Surrogate-model predictions

According to ML-estimated r2SCAN+rVV10, Fm-3m CoSi2(111) on R-3m Bi(0001) has a work per unit area to separate the interface into two free surfaces of 0.83 J/m^2.

According to ML-estimated r2SCAN+rVV10, the tetragonal MnO<sub>2</sub>(100)/tetragonal RbN<sub>3</sub>(001) interface has a work per unit area to separate the interface into two free surfaces of 0.71 J/m^2.

According to ML-estimated r2SCAN+rVV10, Pnnm PtGe2(010) on Fddd TiGe2(111) has a work per unit area to separate the interface into two free surfaces of 1.69 J/m^2.

At the ML-estimated r2SCAN+rVV10 level, the orthorhombic FeP<sub>2</sub>(010)/rhombohedral Al<sub>2</sub>O<sub>3</sub>(01-12) interface shows a work per unit area to separate the interface into two free surfaces of 0.88 J/m^2.

According to ML-estimated r2SCAN+rVV10, the cubic LaTe(100)/hexagonal TiB<sub>2</sub>(10-11) interface has a work per unit area to separate the interface into two free surfaces of 1.62 J/m^2.

According to ML-estimated r2SCAN+rVV10, the cubic MgCu<sub>2</sub>(110)/hexagonal CuI(11-20) interface (remark: this method failed a lab check: work of separation) has a work per unit area to separate the interface into two free surfaces of 1.25 J/m^2.

At the ML-estimated r2SCAN+rVV10 level, the orthorhombic BaZnOS(110)/cubic MgSe<sub>2</sub>(110) interface shows a work per unit area to separate the interface into two free surfaces of 1.45 J/m^2.

According to ML-estimated r2SCAN+rVV10, CoAl(110) on TiO2(001) (anatase structure) (remark: this method failed a lab check: a work of adhesion's change between two substrates) has a reversible work per unit area to separate the interface into two free surfaces of 1.4 J/m^2.